ML-r²SCAN predicts that Te in the Pt matrix (T = 550 K) has a segregation free energy at grain boundaries (ΔF_seg) of -0.77 eV.

ML-r²SCAN predicts that PdGa5/SiGe (110) has an interfacial energy per unit area (γ_int) of 0.58 J m-2.

ML-r²SCAN+rVV10 predicts that a (001)-oriented tetragonal Sc2CuGe4 surface (space group P-4m2) has a work function Φ of 4.86 eV.

ML-r²SCAN+rVV10 with HSE06 band edges gives P63/mmc C(0001) on Fm-3m PbSe(100) (remark: this method failed a lab check) a Φ_Bn of 0.17 eV.

ML-r²SCAN+rVV10 with HSE06 band edges gives I4mm BaSrTi2O6(110) [perovskite (100)] on Fm-3m CaO(100) a valence band offset ΔE_v (positive if lower in CaO) of -0.07 eV.

ML-HSE06+SOC predicts that the junction between GaAs and In0.25Al0.125Ga0.625As, pseudomorphic on GaAs(001) (remark: this method failed a lab check) has a valence band offset ΔE_v (positive if lower in In0.25Al0.125Ga0.625As) of -0.03 eV.

ML-r²SCAN+rVV10 gives amorphous 70ZrO2–20SiO2–10BaO (mol%) (remark: a learned potential made the glass) an E_form of -3.50 eV/atom.

ML-r²SCAN predicts that tetragonal YPdMnSi2 (space group I-4m2) has a formation energy from the elements of -0.84 eV/atom.

ML-HSE predicts that orthorhombic Ca2HfN2Cl2O8 (space group Pnma) has an estimated bandgap of 5.05 eV.

ML-r²SCAN+rVV10 gives cubic SrN2O6 (111) deposited on chalcopyrite MgGeP2 (110) (remark: this method failed a lab check) an interfacial work of separation of 0.51 J m-2.

ML-r²SCAN gives orthorhombic Al2GeO5 (space group Cmcm) a r2SCAN electronic dielectric constant of 3.19.

ML-r²SCAN+U+rVV10 gives triclinic Ti3FCl7 (space group P1) a hole effective mass m_h* of 11.5 m_0.

ML-r²SCAN+rVV10 gives bilayer Co(OH)2 (remark: this method failed a lab check) a work of adhesion of 0.621 J m-2.

ML-r²SCAN and r²SCAN+rVV10 predicts that Ca4SbAsO (space group P-1) has a low-frequency dielectric constant of 17.5.

ML-r²SCAN predicts that Zr4NiP (space group P4/mcc) has a bulk modulus B of 131 GPa.

ML-r²SCAN gives a (001)-oriented orthorhombic La2Ni3Ga2 surface (space group Cmcm) a DFT-r2SCAN adsorption energy of atomic hydrogen of -0.72 eV.